Estimates, from a fitted model

# ML-estimated formation enthalpy [eV per atom]; ML-estimated average volume per atom [Å³]; ML-estimated melting point [K]; ML-estimated Debye temperature [kelvins]
Sc₂Fe₃Si: -0.52, 14.21, 1709, 480
Sr₂ZnSe₃: -1.79, 27.0, 1511, 240
Cr₃Rh: -0.04, 12.76, 1792, 460
YbCu4.9Ni0.1: -0.16, 14.56, 1232, 300
K₂PtI₁.₂Cl₂.₈: -1.42, 32.5, 776, 140
B2Ru2O7: -1.81, 9.25, 1507, 630
TeSO₅: -1.28, 13.69, 803, 310
GdSbS₄: -1.08, 23.5, 1253, 250
Mn₃Se₂ (No. 155): -0.54, 18.27, 1352, 270
Rb₂Na₁₀LaHo₃Cl₂₄: -2.35, 27.1, 879, 220
K₂Ti₂O₅: -2.91, 15.18, 1417, 420
SrCl: -2.07, 30.1, 1179, 210
Cs₇Sb₄Br₁₉: -1.35, 38.2, 950, 130
SiH₂: 0.06, 14.55, 270, 290
CeCoNi: -0.34, 15.90, 1123, 230
BeSb₂Te₆: -0.16, 30.6, 789, 160
PrPd₂O₄: -1.79, 12.62, 1697, 380
Nd₂ZrCd₄Pd₃: -0.60, 21.2, 1278, 200
AlNi₂Fe: -0.34, 11.94, 1554, 390
Zn2Rh: -0.40, 14.48, 1268, 330
ordered Cs₀.₅K₀.₅F: -2.92, 22.5, 1007, 230
ZrFe₀.₆₆Co₁.₃₄: -0.35, 14.35, 1606, 370
HfBe₂: -0.27, 12.83, 2009, 430
Eu₃SiS₆I: -1.76, 24.5, 1480, 230